Estimated by a model fitted to DFT

Compound & Functional & Remark & Result \\
\hline
P6$_3$/mmc Ti$_3$Al (0001)/Pnna BiNbO$_4$ (100) interface & ML-r²SCAN+rVV10 & this method failed a lab check: work of separation & work of separation per unit area 3.3 J m-2 \\
Pnma Sr3SiO(010) on P2/c ScTaO4(010) & ML-r²SCAN+rVV10 & - & work of separation per unit area 1.36 J m-2 \\
F-43m GaP(110) on P213 FeSi(110) & ML-r²SCAN+rVV10 & - & work of separation per unit area 2.06 J m-2 \\
Im$\bar{3}$m V (110)/Pn$\bar{3}$m Cu$_2$O (110) interface & ML-r²SCAN+rVV10 & this method failed a lab check: work of separation & work of separation per unit area 3.98 J m-2 \\
Pnma GdScO$_3$ (110)/F$\bar{4}$3m ZnS (110) interface & ML-r²SCAN+rVV10 & - & work of separation per unit area 0.74 J m-2 \\
Cu3Au(111) on ZrN(110) (rock salt structure) & ML-r²SCAN+rVV10 & this method has passed no lab check, and failed one on pairs that react & interface separation energy 2.76 J m-2 \\
SiO$_2$ (101) (α-cristobalite structure) covered by Sn (100) & ML-r²SCAN+rVV10 & this method failed a lab check: a work of adhesion's change between two substrates & interface separation energy 0.26 J m-2 \\
PbF$_2$ (111) (fluorite structure) covered by Ni (111) & ML-r²SCAN+rVV10 & this method failed a lab check: a work of adhesion's change between two substrates & interface separation energy 0.84 J m-2 \\
Immm Ti3B4(001) on Ibam Ba2ZnSb2(010) & ML-r²SCAN+rVV10 & this method failed a lab check: work of separation & work of separation per unit area 1.08 J m-2 \\
Im$\bar{3}$m Mo (110)/Fd$\bar{3}$m Si (100) interface & ML-r²SCAN+rVV10 & this method failed a lab check: work of separation & work of separation per unit area 3.56 J m-2 \\
I4/mmm MoSi$_2$ (001)/Pm$\bar{3}$m CsHgF$_3$ (100) interface & ML-r²SCAN+rVV10 & this method failed a lab check: work of separation & work of separation per unit area 2.7 J m-2 \\
P213 RuSi(100) on P-3m1 Nd2O3(0001) & ML-r²SCAN+rVV10 & - & work of separation per unit area 1.51 J m-2 \\